Estimates, from a fitted model

For each compound: ML-estimated heat of formation [eV/atom]; ML-estimated thermal conductivity λ [W/(m K)]
Cd₀.₂₉Pb₀.₇₁F₂ (cadmium lead fluoride) (Fm3̄m): -2.35 0.88
CuSb: -0.03 36.8
RbAgS (rubidium silver sulfide): -0.79 0.81
H8 Sb1 Se8: -0.09 1.11